Surrogate-model predictions

germanium, F_i-Li_i pair | ML-HSE06 | fixed-charge binding energy for F_i(-1) + Li_i(+1) → F_i–Li_i(0): 0.55 eV
4H-SiC (P63mc), interstitial Cu as a nearest neighbour of P occupying one C site | ML-predicted HSE06 | pair binding energy (P_C(+1) + Cu_i(-1) → P_C–Cu_i(0)): 0.77 eV
α-quartz SiO2, complex of the Se_O substitutional defect and the F interstitial at nearest-neighbour separation | ML-HSE06 | reaction energy gain for Se_O(0) + F_i(-1) → Se_O–F_i(-1): 0.51 eV
Hf0.5Zr0.5O2 in hafnia's polar orthorhombic form, with Hf and Zr in alternate (001) planes, O on Hf's site next to Sc on Zr's site | surrogate HSE06 | binding energy (positive if they attract) (O_Hf(+1) + Sc_Zr(-1) → O_Hf–Sc_Zr(0)): 0.49 eV
wurtzite GaN (P63mc), complex of titanium on the gallium site and a zirconium atom occupying a gallium site | surrogate HSE06 | binding energy of the pair in charge state +1: 0.18 eV
monoclinic HfO2 (P21/c), complex of Y on the Hf sublattice and the S_O substitutional defect at nearest-neighbour separation | ML-estimated HSE06 | neutral complex dissociation energy: 1.61 eV
CuAu-type InGaAs2, complex of Be occupying one Ga site and the Hf_Ga substitutional defect at nearest-neighbour separation, an ordered alloy | ML-predicted HSE06 | binding energy of the neutral pair: 0.93 eV
silicon, interstitial Fe next to interstitial Fe | ML-predicted HSE06 | binding energy of the +2 complex: 0 eV
2H-AlN, Ca_Al substitutional defect paired with interstitial Be at nearest-neighbour distance | ML-estimated HSE06 | energy gain upon Ca_Al(-1) + Be_i(+2) → Ca_Al–Be_i(+1): 1.87 eV
InGaZnO4 (P2/m), nearest-neighbor pair of a Sc_In substitution and P replacing a Zn atom, an ordered alloy | ML-estimated HSE06 | neutral complex dissociation energy: 0.13 eV
zinc-blende GaAs, F on As's site next to interstitial N | ML-HSE06 | Fermi-level-dependent binding energy at the valence band's top: 1.28 eV
zinc-blende SiGe (F-43m), Sc on Ge's site next to a vacancy of Si, an ordered alloy | ML-predicted HSE06 | binding energy in the neutral charge state: 1.59 eV
bulk hexagonal BN, Be on B's site next to K on B's site | surrogate HSE06 | binding energy (positive if they attract) (Be_B(0) + K_B(+2) → Be_B–K_B(+2)): 2.05 eV
β-Ga2O3 (C2/m), Mg at a site normally held by Ga directly beside one Na atom in place of a host Ga atom | ML-predicted HSE06 | binding energy of the 0 complex: 0.81 eV
zinc-blende BAs, Hf replacing a B atom beside Cu substituting for B | estimated HSE06 | binding energy for all-neutral constituents: 1.94 eV
cubic Sc2O3, Be occupying one Sc site as a nearest neighbour of C on the O sublattice | ML-HSE06 | pair binding energy at total charge -3: -0.17 eV